Machine-learning estimates, not calculations

| compound | functional | work of separation [J/m²] |
|---|---|---|
| orthorhombic Ni$_{3}$B(010) on cubic ZrN(100) | surrogate r²SCAN+rVV10 | 3.59 |
| Pm-3n V3Sn(110) on Pm-3n Mo3Si(110) | surrogate r²SCAN+rVV10 | 6.79 |
| Pnma IrGe(011) on Fm-3m Al(100) | surrogate r²SCAN+rVV10 | 2.51 |
| WC-type ZrTe(11$\bar{2}$0) on tetragonal W$_{2}$B(001) | surrogate r²SCAN+rVV10 | 2.74 |